Rough figures, taken from calculations and perturbed at random

Crystal & Space group & Case & Theory & Remark & E(2+/+) - E$_{VBM}$ [eV] \\
\hline
HfO2 & Pca21 & La on Hf's site & approximate DFT-HSE06 & the host may rearrange around La_Hf(+1); the host may rearrange around La_Hf(+2) & 0.07 \\